Every entry in this file is a machine-learned estimate of what the listed functional would return, not a calculated or measured result. Some random noise has been added.

Within surrogate r2SCAN+rVV10, the work of separation (relaxed, with the impurity staying on whichever surface gives the lower energy) for Ir(111) bonded to Ti-ended Ti5Si3(10-11) (Mn5Si3 structure) with Cr at an areal density of 7.4 nm^-2 in between (remark: this method has passed no lab check, and failed one on pairs that react) comes to 5.03 J/m².
Modelling Rh(111) bonded to TiN(001) (rock salt structure) with a sheet density of 5.6e14 Cr atoms per cm² in between (remark: not checked against measurements) with surrogate r2SCAN, one finds that the work of separation (relaxed, with the impurity staying on whichever surface gives the lower energy) is 3.2 J/m2.
Checked the surrogate r2SCAN+rVV10 interfacial work of separation for a film of Ta(110) on HfO2(-111) (baddeleyite structure) with 1.1e15 atoms/cm² of B at the interface (remark: this method failed a lab check: a work of adhesion's change between two substrates) and got about 0.87 J/m2.
For W(110) on IrO2(100) (rutile structure) with 7.1e14 Cr atoms per square centimetre where the two meet (remark: not checked against measurements), the relaxed work of separation (impurity left on the energetically preferred surface) at the surrogate r2SCAN level of theory is about 3.2 J/m².
For a system consisting of an interface holding 11.9 atoms/nm² of N between Pb(001) and tugarinovite-type WO2(111) (remark: this method has passed no lab check, and failed one on pairs that react), the surrogate r2SCAN+rVV10 interfacial work of separation (both surfaces relaxed, impurity retained by the one that binds it more strongly) is 0.6 J/m2.
For a film of Sb(0001) on B-ended ScB2(11-21) (aluminium diboride structure) with 1.9e14 H atoms per square centimetre at the interface (remark: this method has passed no lab check, and failed one on pairs that react), surrogate r2SCAN+rVV10 gives the work of adhesion (energy per area to part the interface into relaxed surfaces, leaving the impurity where the energy is lower) as 0.96 J/m².
At the surrogate r2SCAN+rVV10 level, the film-substrate work of separation (including relaxation, with the impurity remaining on the surface where it is more stable) for an overlayer of Pt(001) on PdCoO2(01-12) (delafossite structure) with 4.4 atoms/nm² of O at the buried interface (remark: this method has passed no lab check, and failed one on pairs that react) is 1.8 J/m².
If you need the relaxed film-substrate work of separation for the K(110)/B-ended Ta2B(001) (CuAl2 structure) junction incorporating H at a coverage of 2.00 ML (remark: not checked against measurements), surrogate r2SCAN gives 0.44 J/m2.
Note that the surrogate r2SCAN work of adhesion (energy per area to part the interface into relaxed surfaces, leaving the impurity where the energy is lower) for the Sn(100)/Ni2Si(210) (Co2Si structure) interface with a sheet density of 9.7e14 S atoms per cm² (remark: not checked against measurements) is 0.60 J/m2.
